| crystal | theory | energy per unit interface area [J m⁻²] |
|---|---|---|
| Ti3Rh5/CdTe(001) Schottky contact | ML-r2SCAN | 0.9 |
| Ti3AlC2/AlGaSb2(001) Schottky contact | ML-r2SCAN | 0.1 |
| FeCo2Ga/Ge(110) Schottky contact | ML-r2SCAN | 1.9 |
| Pd3Sn/ZnS(001) Schottky contact | ML-r2SCAN | 1.2 |
| TaIr/AlGaAs2(110) Schottky contact | ML-r2SCAN | 1.2 |
| TiSi/AlAs(001) Schottky contact | ML-r2SCAN | 1.1 |
| ErH2/O-terminated diamond(100) Schottky contact | ML-r2SCAN | -5.9 |
| Ti3Rh5/diamond(110) Schottky contact | ML-r2SCAN | 3.9 |
| TiCu2Al on SiGe(001) | ML-r2SCAN | 0.9 |
| Ag3Sn on O-terminated diamond(001) | ML-r2SCAN | -1.3 |
| Rh on BP(001) | ML-r2SCAN | 0.3 |
| Y3Ge5 on Ga2AsP(001) | ML-r2SCAN | -0.1 |
| VSi2 on 4H-SiC(0001) | ML-r2SCAN | 2.5 |
| YSn3/AlGaN2(0001) Schottky contact | ML-r2SCAN | 0.5 |
| ZrPt3/ZnO(000-1) Schottky contact | ML-r2SCAN | 0.4 |
| Sc5Si3 on Si(001), with segregated Cl | ML-r2SCAN | 0.3 |
| VRh3 on AlSb(001) | ML-r2SCAN | -0.1 |
| Zr3Au/GaP(100) Schottky contact | ML-r2SCAN | -0.8 |
| TaV2/AlGaAs2(110) Schottky contact | ML-r2SCAN | 0.5 |
| CaSi/AlGaAs2(110) Schottky contact | ML-r2SCAN | -0.5 |
| Ir/ZnO(0001) Schottky contact | ML-r2SCAN | 2.4 |
| TiRe/In2AsP(110) Schottky contact | ML-r2SCAN | 0.1 |
| MoB/AlGaN2(0001) Schottky contact | ML-r2SCAN | 2.2 |
| YRh5/CdZnTe2(001) Schottky contact | ML-r2SCAN | -0.3 |